# Estimates from a network trained on simulations for materials that may not exist

A (10-17)-oriented surface of AgNaSe2 (silver sodium selenide) (R-3m, #166) was studied in ML-RPBE, where its workfunction equals 4.52 eV.